Rough figures, taken from calculations and perturbed at random

Compound & Space group & System & Method & Remark & Result \\
\hline
4H-SiC & P63mc & C on Si's site next to interstitial C & approximate HSE & - & binding energy for neutral defects (positive if bound) 3.56 eV \\
rutile GeO2 & P42/mnm & Si on Ge's site next to interstitial H & approximate HSE & - & binding energy for ($\mathrm{Si_{Ge}}$–$\mathrm{H_{i}}$)$^{•}$ formed from $\mathrm{Si_{Ge}}^{×}$ + $\mathrm{H_{i}}^{•}$ (positive if bound) 0.16 eV \\
monoclinic HfO2 & P21/c & Ba on Hf's site next to interstitial Cu & approximate HSE & Ba_Hf–Cu_i(+3) may not be converged; the host may rearrange around Ba_Hf–Cu_i(+3) & E(2+/3+) - E$_{VBM}$ 0.82 eV \\
monoclinic gallium oxide & - & Ti at the Ga position ($\mathrm{Ti_{Ga}}$) & approximate HSE & - & E(0/1+) - E$_{VBM}$ 3.54 eV \\
wurtzite AlN & P63mc & O on N's site next to Zn on Al's site & approximate HSE & at or just beyond a band edge in HSE06 & E(2−/0) - E$_{VBM}$ 5.33 eV \\
alpha-alumina & - & Hf-Zn pair ($\mathrm{Hf_{Al}}$–$\mathrm{Zn_{Al}}$) & approximate HSE & - & binding energy for ($\mathrm{Hf_{Al}}$–$\mathrm{Zn_{Al}}$)$^{•}$ formed from $\mathrm{Hf_{Al}}^{•}$ + $\mathrm{Zn_{Al}}^{×}$ (positive if bound) 0.43 eV \\
wurtzite GaN & P63mc & Ca on Ga's site next to Ge on Ga's site & approximate HSE & - & binding energy for ($\mathrm{Ca_{Ga}}$–$\mathrm{Ge_{Ga}}$)$^{×}$ formed from $\mathrm{Ca_{Ga}}$′ + $\mathrm{Ge_{Ga}}^{•}$ (positive if bound) 0.37 eV \\
beta-silicon nitride & - & Si-Ti pair ($\mathrm{Si_{N}}$–$\mathrm{Ti_{Si}}$) & approximate HSE & some electrons of Si_N–Ti_Si(-3) may be the host's own & E$_{CBM}$ - E(3−/2−) 0.24 eV \\
hafnon (hafnium silicate) & - & Si-Si pair ($\mathrm{Si_{Hf}}$–$\mathrm{Si_{Hf}}$) & approximate HSE & - & E(2−/0) - E$_{VBM}$ 3.71 eV \\
zinc-blende SiGe & F-43m & As on Si's site next to a vacancy of Si, an ordered alloy & approximate HSE & As_Si–v_Si(0) can rearrange into a lower defect & binding energy for neutral defects (positive if bound) 1.2 eV \\
monoclinic HZO & Pc, #7 & Sr-W pair ($\mathrm{Sr_{Hf}}$–$\mathrm{W_{Hf}}$), an ordered alloy & approximate HSE & the host may rearrange around Sr_Hf–W_Hf(+3); the host may rearrange around Sr_Hf(+1) & binding energy for ($\mathrm{Sr_{Hf}}$–$\mathrm{W_{Hf}}$)$^{•••}$ formed from $\mathrm{Sr_{Hf}}^{•}$ + $\mathrm{W_{Hf}}^{••}$ (positive if bound) 0.51 eV \\
BN & F-43m & Ti migration by the vacancy mechanism, zinc-blende, on B's site, paired with a vacancy of B, charge -2 & approximate HSE & - & ΔE$_m$ for 3D migration 4.96 eV \\